crystal & symmetry & theory & remark & result \\
\hline
RbBaCaAl2H11 & F-43m & ML-r2SCAN & - & hole effective mass m$_p$* 1.30 mₑ \\
1L GeS/NiAl(110) & - & ML-r2SCAN+rVV10 with HSE06 band edges & this method failed a lab check & Schottky barrier height for electrons 1.15 eV \\